Machine-learning estimates, not calculations

formula & functional & remark & W_sep [J m-2] \\
\hline
ScPd3(111)/Ti5Si4(001) & surrogate r2SCAN+rVV10 & - & 3.33 \\
PtSn2(110)/ScS(100) & surrogate r2SCAN+rVV10 & - & 1.13 \\
TiB2(0001)/YbSi2(10-11) & surrogate r2SCAN+rVV10 & - & 3.78 \\
WTe2(001)/In(101) & surrogate r2SCAN+rVV10 & - & 0.44 \\
Ti3SiC2(0001)/ZrSi(010) & surrogate r2SCAN+rVV10 & - & 4.17 \\
As2Se3(010)/orthorhombic SrZrO3(010) & surrogate r2SCAN+rVV10 & - & 0.54 \\
hexagonal NbN(10-10)/B13C2(01-15) & surrogate r2SCAN+rVV10 & - & 2.93 \\
P-62m Pt2Ge(10-10) on I41/amd LuPO4(100) & surrogate r2SCAN+rVV10 & this method failed a lab check: work of separation & 0.6 \\
perovskite CaSnO3(100)/Ca3WO6(010) & surrogate r2SCAN+rVV10 & - & 3 \\
Fm-3m Ir(111) on P4mm BaTiO3(210) & surrogate r2SCAN+rVV10 & this method failed a lab check: work of separation & 1.61 \\
Pd(111) bonded to TaC(110) (rock salt type) & surrogate r2SCAN+rVV10 & this method has passed no lab check, and failed one on pairs that react & 4.47 \\
PtP2(110)/BiInO3(100) & surrogate r2SCAN+rVV10 & - & 1.42 \\
TiH2(101)/Zr2Si(101) & surrogate r2SCAN+rVV10 & - & 2.25 \\
NdSF(001)/PbTe(100) & surrogate r2SCAN+rVV10 & - & 0.43 \\
Mo2C(010)/MgTe(10-10) & surrogate r2SCAN+rVV10 & this method failed a lab check: work of separation & 1.7 \\
HfB12(111)/Mg(10-10) & surrogate r2SCAN+rVV10 & - & 3.9 \\
Ti(0001) bonded to RuB2(110) (ruthenium diboride type) & surrogate r2SCAN+rVV10 & this method has passed no lab check, and failed one on pairs that react & 5.25 \\
tetragonal MoO2(001)/Mg(10-11) & surrogate r2SCAN+rVV10 & - & 2.25 \\
Fm-3m ZrC(100) on P63mc ZnO(10-10) & surrogate r2SCAN+rVV10 & this method failed a lab check: work of separation & 1.73 \\
P4/mbm V3B2(201) on I-42d CdSiAs2(110) & surrogate r2SCAN+rVV10 & this method failed a lab check: work of separation & 2.26 \\
Y2BiO2(001)/Sb2Te3(0001) & surrogate r2SCAN+rVV10 & this method failed a lab check: work of separation & 2.09 \\
Ce(111) on WSi2(001) (molybdenum disilicide structure) & surrogate r2SCAN+rVV10 & this method has passed no lab check, and failed one on pairs that react & 3.35 \\
Fm-3m ThN(111) on I41/amd YSi2(103) & surrogate r2SCAN+rVV10 & - & 2.45 \\
Mo3B2(110)/Zr2InN(0001) & surrogate r2SCAN+rVV10 & - & 5.3 \\